| compound | symmetry | system | theory | defect formation enthalpy ΔHf [eV] |
|---|---|---|---|---|
| Ta2Te2O11 | C2/c | neutral O vacancy defect, O-rich | ML-r²SCANh | 2.17 |
| Sc4PS3 | P63/mmc | neutral S vacancy defect, S-rich | ML-DFT (r2SCAN) | 4.54 |
| magnesium monoxide | - | neutral O vacancy defect, O-rich | ML-DFT (r2SCAN) | 7.42 |
| HfGe3S8 | P3121 | neutral S vacancy defect, S-rich | ML-hybrid DFT (HSE06) | 1.19 |